Machine-learning estimates, not calculations

monoclinic HfO$_2$, iron-lutetium pair (Fe$_{\mathrm{Hf}}$–Lu$_{\mathrm{Hf}}$); ML-estimated DFT-HSE06 (remark: shallow levels aren't counted); transition level above valence band (0/-1): 0.97 eV